{"compound": "amorphous Te-Se-Sb (37 at.% Se and 26 at.% Sb, balance Te)", "method": "ML-r²SCAN+D3", "remark": "a learned potential made the glass", "formation energy [eV/atom]": -0.04}
{"compound": "amorphous Y47Al33Sc10Si10 oxide", "method": "ML-r²SCAN", "remark": "a learned potential made the glass", "formation energy [eV/atom]": -3.47}
{"compound": "amorphous Ta72Si28 oxynitride with 12% N", "method": "ML-r²SCAN", "remark": "a learned potential made the glass", "formation energy [eV/atom]": -2.66}
{"compound": "amorphous Se-Sb-Ga (23 at.% Sb and 17 at.% Ga, balance Se)", "method": "ML-r²SCAN+D3", "remark": "a learned potential made the glass", "formation energy [eV/atom]": -0.36}
{"compound": "amorphous Te-As (23 at.% As, balance Te)", "method": "ML-r²SCAN+D3", "remark": "a learned potential made the glass", "formation energy [eV/atom]": 0.12}
{"compound": "amorphous Si-Ti-O (cation ratio Si:Ti = 62:38)", "method": "ML-r²SCAN", "remark": "a learned potential made the glass", "formation energy [eV/atom]": -2.94}
{"compound": "amorphous As-S-Ge-Si-Se (34 at.% S, 11 at.% Ge, 10 at.% Si and 4 at.% Se, balance As)", "method": "ML-r²SCAN+D3", "remark": "a learned potential made the glass", "formation energy [eV/atom]": -0.16}
{"compound": "amorphous Sc22Si15Te45Se18", "method": "ML-r²SCAN+D3", "remark": "a learned potential made the glass", "formation energy [eV/atom]": -0.52}
{"compound": "amorphous Ta74Sc26 oxynitride with 34% N", "method": "ML-r²SCAN", "remark": "a learned potential made the glass", "formation energy [eV/atom]": -2.28}
{"compound": "amorphous Se-As-Ge-Si (24 at.% As, 21 at.% Ge and 20 at.% Si, balance Se)", "method": "ML-r²SCAN+D3", "remark": "a learned potential made the glass", "formation energy [eV/atom]": -0.09}
{"compound": "amorphous As66Al34 oxide", "method": "ML-r²SCAN", "remark": "a learned potential made the glass", "formation energy [eV/atom]": -2.30}
{"compound": "amorphous Se-Si (14 at.% Si, balance Se)", "method": "ML-r²SCAN+D3", "remark": "a learned potential made the glass", "formation energy [eV/atom]": -0.11}
{"compound": "amorphous Te-Se-Sb (29 at.% Se and 12 at.% Sb, balance Te)", "method": "ML-r²SCAN+D3", "remark": "a learned potential made the glass", "formation energy [eV/atom]": 0.04}
{"compound": "amorphous Te-As-S-Si (18 at.% As, 11 at.% S and 7 at.% Si, balance Te)", "method": "ML-r²SCAN+D3", "remark": "a learned potential made the glass", "formation energy [eV/atom]": 0.03}
{"compound": "amorphous scandium silicon hafnium oxide (Sc₀.₅₅Si₀.₃₆Hf₀.₀₉O₁.₇₂₅)", "method": "ML-r²SCAN", "remark": "a learned potential made the glass", "formation energy [eV/atom]": -3.34}
{"compound": "amorphous Se-Si-S-Sb (28 at.% Si, 22 at.% S and 6 at.% Sb, balance Se)", "method": "ML-r²SCAN+D3", "remark": "a learned potential made the glass", "formation energy [eV/atom]": -0.43}
{"compound": "amorphous scandium silicon aluminum oxide (Sc₀.₅₁Si₀.₄₅Al₀.₀₄O₁.₇₂₅)", "method": "ML-r²SCAN", "remark": "a learned potential made the glass", "formation energy [eV/atom]": -3.28}
{"compound": "amorphous AlSiYMgON (17.8 at.% Al, 12.3 at.% Si, 7.6 at.% Y, 4.7 at.% Mg, 38.7 at.% O and 19 at.% N)", "method": "ML-r²SCAN", "remark": "a learned potential made the glass", "formation energy [eV/atom]": -2.50}
{"compound": "amorphous Ga88Ta12 oxide", "method": "ML-r²SCAN", "remark": "a learned potential made the glass", "formation energy [eV/atom]": -2.36}
{"compound": "amorphous S-Si-Ge-Ga (24 at.% Si, 9 at.% Ge and 8 at.% Ga, balance S)", "method": "ML-r²SCAN+D3", "remark": "a learned potential made the glass", "formation energy [eV/atom]": -0.49}
{"compound": "amorphous AlSiScYON (14 at.% Al, 10.6 at.% Si, 10.6 at.% Sc, 7.2 at.% Y, 34.5 at.% O and 23 at.% N)", "method": "ML-r²SCAN", "remark": "a learned potential made the glass", "formation energy [eV/atom]": -2.53}
{"compound": "amorphous La54S41Y5 oxynitride with 33% N", "method": "ML-r²SCAN", "remark": "a learned potential made the glass", "formation energy [eV/atom]": -2.53}
{"compound": "amorphous Si85Ta15 oxide", "method": "ML-r²SCAN", "remark": "a learned potential made the glass", "formation energy [eV/atom]": -2.93}
{"compound": "amorphous Te-Ge-Si (32 at.% Ge and 16 at.% Si, balance Te)", "method": "ML-r²SCAN+D3", "remark": "a learned potential made the glass", "formation energy [eV/atom]": 0.07}